Output of a DFT surrogate for real and hypothetical materials (not simulated directly):

Calculations on K3YSe3 (C2/m, #12) with ML-r²SCAN with spin–orbit coupling yield a spin-splitting parameter α of the valence band of 0.0000 eV Å. Calculations on SrCaSi2F12 (P-42m) with ML-r²SCAN with spin–orbit coupling yield a spin-splitting parameter α of the valence band of 0.0309 eV Å. With ML-r²SCAN with spin–orbit coupling, we obtain for Ba3Na4Ca3Sb2As4 (C2/c, #15) a spin-splitting parameter α of the valence band of 0.0000 eV Å. Calculations on Rb3ScSe3 (C2/m) with ML-r²SCAN with spin–orbit coupling yield a spin-splitting parameter α of the valence band of 0.0000 eV Å.